Formula  Functional  Remark  Result
amorphous Ge42Si58  ML-HSE06 hybrid DFT  a learned potential made the glass  estimated band gap E_g excluding band-tail states 1.9 eV
a-SiSrOxNy (Si:Sr = 86:14, O:N = 82:18)  ML-r2SCAN meta-GGA  a learned potential made the glass  estimated energy gap including band tails 3.6 eV
amorphous Al80Sr20 oxide  ML-r2SCAN meta-GGA  a learned potential made the glass  estimated energy gap including band tails 4.0 eV
a-Ta₀.₅₇La₀.₃₁Sr₀.₀₆Si₀.₀₆O₂.₀₇  ML-r2SCAN meta-GGA  a learned potential made the glass  estimated energy gap including band tails 4.0 eV
a-Al₀.₇₅Ga₀.₂Ti₀.₀₅O₁.₅₂₅  ML-HSE06 hybrid DFT  a learned potential made the glass  estimated energy gap including band tails 4.7 eV
a-Si₀.₂₄Te₀.₂₁S₀.₅₅  ML-HSE06 hybrid DFT  a learned potential made the glass  estimated band gap E_g excluding band-tail states 2.5 eV
a-Si₀.₀₆Sb₀.₄₆S₀.₄₈  ML-HSE06 hybrid DFT  a learned potential made the glass  estimated band gap E_g excluding band-tail states 1.9 eV
amorphous Si97Mg3 oxynitride with 24% N  ML-HSE06 hybrid DFT  a learned potential made the glass  estimated energy gap including band tails 4.8 eV
a-Ga₀.₀₉As₀.₁₂Sb₀.₀₅Te₀.₇₄  ML-r2SCAN+D3  a learned potential made the glass  estimated band gap E_g excluding band-tail states 0.9 eV
a-La₀.₅₇Al₀.₂₄Si₀.₁₉O₁.₅₉₅  ML-HSE06 hybrid DFT  a learned potential made the glass  estimated energy gap including band tails 5.3 eV
a-Ge₀.₃₉Sb₀.₁₄Se₀.₂₁S₀.₂₆  ML-HSE06 hybrid DFT  a learned potential made the glass  estimated band gap E_g excluding band-tail states 1.8 eV
a-Ga₀.₁₁As₀.₄Te₀.₁₈Se₀.₃₁  ML-HSE06 hybrid DFT  a learned potential made the glass  estimated band gap E_g excluding band-tail states 1.7 eV
a-Ge₀.₂₆As₀.₁₈Te₀.₃₂Se₀.₂₄  ML-HSE06 hybrid DFT  a learned potential made the glass  estimated band gap E_g excluding band-tail states 1.6 eV
a-LaSiAlOxNy (La:Si:Al = 45:36:19, O:N = 63:37)  ML-r2SCAN meta-GGA  a learned potential made the glass  estimated energy gap including band tails 3.0 eV
a-Ga₀.₄₃Po₀.₂₃S₀.₃₄  ML-HSE06 hybrid DFT  a learned potential made the glass  estimated band gap E_g excluding band-tail states 2.1 eV
a-Ge₀.₇₁Sb₀.₀₆S₀.₂₃  ML-r2SCAN+D3  a learned potential made the glass  estimated band gap E_g excluding band-tail states 1.2 eV
a-GeScTiOxNy (Ge:Sc:Ti = 75:14:11, O:N = 80:20)  ML-HSE06 hybrid DFT  a learned potential made the glass  estimated energy gap including band tails 3.6 eV
a-Ge₀.₁₈Sb₀.₀₉Te₀.₄₄Se₀.₂₉  ML-HSE06 hybrid DFT  a learned potential made the glass  estimated band gap E_g excluding band-tail states 1.6 eV
a-Si₀.₇₉Mg₀.₁₃Al₀.₀₈O₁.₈₃  ML-r2SCAN meta-GGA  a learned potential made the glass  estimated energy gap including band tails 4.7 eV
amorphous Si62Ta38 oxynitride with 30% N  ML-HSE06 hybrid DFT  a learned potential made the glass  estimated energy gap including band tails 3.3 eV
a-Ga₀.₁₁Ge₀.₃₇Te₀.₅₂  ML-HSE06 hybrid DFT  a learned potential made the glass  estimated band gap E_g excluding band-tail states 1.3 eV
a-Ta₀.₆Al₀.₄O₂.₁  ML-r2SCAN meta-GGA  a learned potential made the glass  estimated energy gap including band tails 3.7 eV
amorphous Sr65Si31Al4 oxynitride with 35% N  ML-r2SCAN meta-GGA  a learned potential made the glass  estimated energy gap including band tails 2.2 eV
a-Si₀.₁₁Sb₀.₁₂Te₀.₅₉Se₀.₁₈  ML-r2SCAN+D3  a learned potential made the glass  estimated band gap E_g excluding band-tail states 1.1 eV